Values estimated by a neural network for real and hypothetical materials (not calculations).

Compound, Symmetry, Case, Functional, Remark, Ec − ε(0/+1) [eV]
AgGaTe2, I-42d, F on Te's site, ML-DFT-HSE06, further charges may be stable, 0.49
AgCdInSe₃, #8, carbon dopant on a selenium site, ML-DFT-HSE06, further charges may be stable, 0.62
ordered Hf₀.₇₅Zr₀.₂₅S₂, #166, fluorine dopant on a sulfur site, ML-r²SCAN+rVV10 with HSE06 band edges, further charges may be stable, 0.01
ZnGa₄Sb₄Se, #160, gallium-on-zinc antisite, ML-r²SCAN with HSE06 band edges, further charges may be stable, 0.04
Cu₂WS₄, #121, cobalt dopant on a copper site, ML-DFT-HSE06, further charges may be stable, 1.90
ordered GaAs₀.₅P₀.₅, #115, silicon dopant on a gallium site, ML-r²SCAN with HSE06 band edges, further charges may be stable, 0.03
Ag2CdGeS4, Pmn21, In on Cd's site, ML-r²SCAN with HSE06 band edges, further charges may be stable, 0.02
pyrite-type MgO₂, -, carbon dopant on an oxygen site, ML-DFT-HSE06, further charges may be stable, 4.08
La₂Se₂S, #12, selenium-on-lanthanum antisite, ML-r²SCAN+rVV10 with HSE06 band edges, further charges may be stable, 1.33
CdGeN₂, #122, hydrogen interstitial, ML-DD-RSH-CAM, further charges may be stable, 0.01
BaLi₂GeSe₄, #152, lanthanum dopant on a barium site, ML-DD-RSH-CAM, further charges may be stable, 0.52
CaCu₂O₄, #88, fluorine dopant on an oxygen site, ML-r²SCAN with HSE06 band edges, further charges may be stable, 0.76
BaSr₂ZnSi₂O₈, #164, arsenic dopant on a silicon site, ML-r²SCAN with HSE06 band edges, further charges may be stable, 2.16
Al₂Pt(HO₃)₂F₂, #141, fluorine monovacancy, ML-r²SCAN with HSE06 band edges, further charges may be stable, 1.34
AlTaS₄, #13, phosphorus dopant on a sulfur site, ML-r²SCAN with HSE06 band edges, further charges may be stable, 0.57
KNaLiAs, #160, arsenic monovacancy, ML-DFT-HSE06, further charges may be stable, 0.01
Sr₂ZnS₃, #62, manganese dopant on a zinc site, ML-r²SCAN with HSE06 band edges, further charges may be stable, 2.80
ordered MgSnAs₀.₅P₁.₅, #5, tin monovacancy, ML-r²SCAN+rVV10 with HSE06 band edges, further charges may be stable, 1.43
AlGeP, #156, selenium dopant on a phosphorus site, ML-DFT-HSE06, further charges may be stable, 0.01
CdZn4Se5, P-3m1, Se on Zn's site, ML-DD-RSH-CAM, further charges may be stable, 1.54
Ba₃CdSeS₃, #43, gadolinium dopant on a barium site, ML-r²SCAN+rVV10 with HSE06 band edges, further charges may be stable; 4f levels left out, 0.17
As₂Te₂O₉, #9, fluorine dopant on a tellurium site, ML-DFT-HSE06, further charges may be stable, 3.32
Ag2Ta4O11, C2/m, Rh on Ta's site, ML-r²SCAN with HSE06 band edges, further charges may be stable, 3.22
Y₂Ge₂O₅Se₂, #139, niobium dopant on a germanium site, ML-DFT-HSE06, further charges may be stable, 0.92
Na4GeO4, P-1, C on O's site, ML-DFT-HSE06, further charges may be stable, 2.06
C₁₄H₁₅NO₄, #2, hydrogen-on-oxygen antisite, ML-DFT-HSE06, further charges may be stable, 2.87
TbBi₂O₄Br, #123, chlorine dopant on an oxygen site, ML-DFT-HSE06, further charges may be stable; 4f levels left out, 0.00
Ca3AlP3, Pnma, Al on P's site, ML-DD-RSH-CAM, further charges may be stable, 1.04
tetragonal PtS, -, copper interstitial, ML-r²SCAN with HSE06 band edges, further charges may be stable, 0.02
Na₂S, #225, fluorine dopant on a sulfur site, ML-DFT-HSE06, further charges may be stable, 0.56
ordered Ba₀.₂₅Sr₁.₇₅BBrN₂, #12, boron monovacancy, ML-DFT-HSE06, further charges may be stable, 1.55
RuMo2Se4, P-1, Br on Se's site, ML-r²SCAN with HSE06 band edges, further charges may be stable, 0.04